Estimated by a model fitted to DFT

estimated r2SCAN+rVV10 gives IrSi(011)/ZrTe(10-11) a work of interfacial separation of 2.85 J/m².
estimated r2SCAN+rVV10 gives Cmcm LaRh(111) on Pnnm PtGe2(010) a work of interfacial separation of 2.54 J/m².
estimated r2SCAN+rVV10 gives Sc5Si3(10-10)/PtSe2(0001) a work of interfacial separation of 1.91 J/m².
estimated r2SCAN+rVV10 gives Pt2Ge3(100)/K2PtCl6(111) (remark: this method failed a lab check: work of separation) a work of interfacial separation of 0.84 J/m².